{"formula": "ScNi6Ge4Si2", "sg": "#191", "xc": "ML-r2SCAN meta-GGA", "longitudinal elastic wave velocity (vl) [km/s]": 6.19}
{"formula": "ScTi2Ag9", "sg": "#123", "xc": "ML-r2SCAN meta-GGA", "universal anisotropy": 2.09}
{"formula": "Sr3Al6In5Pd22", "sg": "#65", "xc": "ML-r2SCAN meta-GGA", "ε″ (interband, 1 eV)": 37.0}
{"formula": "Ag2Sc2NpS6", "sg": "#12", "xc": "ML-r2SCAN meta-GGA", "universal anisotropy": 9.3}
{"formula": "La2GdAlS", "sg": "#160", "xc": "ML-r2SCAN meta-GGA", "average interband contribution to Im(ε) in the 800–2500 nm range": 32.0}
{"formula": "Cu3Sb33P11Au", "sg": "#164", "xc": "ML-r²SCAN+rVV10", "remark": "probably metallic, and in good metals electrons carry most of the heat", "minimum phonon thermal conductivity [W/(m·K)]": 0.474}
{"formula": "Ni4Ga3Ge", "sg": "#166", "xc": "ML-r2SCAN meta-GGA", "cohesive energy Ec [eV atom⁻¹]": 4.16}
{"formula": "columbite-type CdV2O6", "xc": "ML-r2SCAN meta-GGA", "average speed of sound [km/s]": 3.46}
{"formula": "CsCO2N5", "sg": "#15", "xc": "ML-r2SCAN meta-GGA", "hole effective mass along c [m_e]": 16.4}
{"formula": "In7SnCSb7S32", "sg": "#1", "xc": "ML-r²SCAN+rVV10", "volume per atom [A^3/atom]": 24.4}
{"formula": "Ho3Al5V6Ga2", "sg": "#131", "xc": "ML-r2SCAN meta-GGA", "minimum plasma frequency [eV]": 1.09}
{"formula": "Sr3Nd4PaNO10", "sg": "#140", "xc": "ML-r2SCAN meta-GGA", "remark": "4f levels left out", "estimated direct band gap [eV]": 2.33}